Surrogate-model predictions

* bixbyite In2O3 (space group Ia-3), Ta on In's site next to interstitial Cu: ML-predicted hybrid DFT (HSE06) (remark: shallow levels aren't counted) (3+/2+) thermodynamic transition level below the conduction band edge 0.16 eV
* zinc-blende boron nitride, complex of B-site P and B-site Ta: ML-predicted hybrid DFT (HSE06) (remark: shallow levels aren't counted) (4+/3+) thermodynamic transition level below the conduction band edge 3.73 eV
* zinc-blende Si$_{0.5}$Ge$_{0.5}$, complex of Ge-site C and Ge-site P, ordered alloy phase: estimated hybrid DFT (HSE06) (remark: shallow levels aren't counted) (1+/0) thermodynamic transition level below the conduction band edge 0.09 eV
* monoclinic gallium oxide, complex of Ga-site Ag and a Ga antisite on the O site: ML-estimated hybrid DFT (HSE06) (remark: shallow levels aren't counted) (1−/2−) thermodynamic transition level below the conduction band edge 0.18 eV
* polar orthorhombic hafnium oxide (space group Pca2$_{1}$, No. 29), complex of O-site Si and Hf-site Sr: ML-estimated hybrid DFT (HSE06) (remark: shallow levels aren't counted) (2+/0) thermodynamic transition level below the conduction band edge 2.88 eV
* θ-alumina (space group C2/m, No. 12), complex of Al-site Hf and a Na interstitial defect: ML-predicted hybrid DFT (HSE06) (remark: shallow levels aren't counted) (2+/0) thermodynamic transition level below the conduction band edge 1.61 eV
* MgO (magnesium oxide), complex of Mg-site P and a Li interstitial defect: surrogate hybrid DFT (HSE06) (remark: shallow levels aren't counted) (2−/3−) thermodynamic transition level below the conduction band edge 0.08 eV
* 4H-SiC (space group P63mc), Ga on C's site next to interstitial O: ML-estimated hybrid DFT (HSE06) (remark: shallow levels aren't counted) (2+/1+) thermodynamic transition level below the conduction band edge 2.86 eV